Surrogate-model predictions

P6/mmm NbB2(0001) on Fd-3m YIr2(100) by surrogate r²SCAN+rVV10 → work of separation 4.86 J/m2
P-421c Pd4Se(100) on P63/mcm Hf5Ge3(10-10) by surrogate r²SCAN+rVV10 → work of separation 4.79 J/m2
Pa(110) on a ZrSe₂(0001) substrate by surrogate r²SCAN+rVV10 (remark: this method failed a lab check: work of separation) → work of separation 1.93 J/m2
TaAs(001) on a TiGe₂(010) substrate by surrogate r²SCAN+rVV10 → work of separation 3.35 J/m2
MoN(101̄0) on a TiIr₃(110) substrate by surrogate r²SCAN+rVV10 → work of separation 4.63 J/m2
Ga(010)/ilmenite-structured MgTiO₃(0001) by surrogate r²SCAN+rVV10 (remark: this method failed a lab check: a work of adhesion's change between two substrates) → work of separation 0.69 J/m2
Al(001)/C40-structured NbSi₂(0001) by surrogate r²SCAN+rVV10 (remark: this method has passed no lab check, and failed one on pairs that react) → work of separation 2.83 J/m2
Ni₂Ge(100) on a Pt₃Ge₂(101) substrate by surrogate r²SCAN+rVV10 → work of separation 2.36 J/m2
Fd-3m MgAl2O4(100) on P-4m2 AlInAs2(001) [zincblende (100)] by surrogate r²SCAN+rVV10 → work of separation 1.26 J/m2
P63/mmc Lu(0001) on R-3m NaHF2(11-20) by surrogate r²SCAN+rVV10 (remark: this method failed a lab check: work of separation) → work of separation 0.97 J/m2
TaP(103) on a Sc₄C₃(110) substrate by surrogate r²SCAN+rVV10 (remark: this method failed a lab check: work of separation) → work of separation 2.31 J/m2
C2/c NdB3O6(10-1) on R-3m NaLuS2(10-14) by surrogate r²SCAN+rVV10 → work of separation 0.68 J/m2
Pm-3m HfRu(110) on Pmmn Ag3Sn(021) by surrogate r²SCAN+rVV10 → work of separation 2.78 J/m2
ScB₁₂(110) on a SrF₂(110) substrate by surrogate r²SCAN+rVV10 (remark: this method failed a lab check: work of separation) → work of separation 1.21 J/m2
TbMg(100) on a Nb₂GaC(0001) substrate by surrogate r²SCAN+rVV10 → work of separation 3.3 J/m2
P63/mmc CuScO2(10-10) on P-3m1 Tm2O2S(0001) by surrogate r²SCAN+rVV10 → work of separation 1.2 J/m2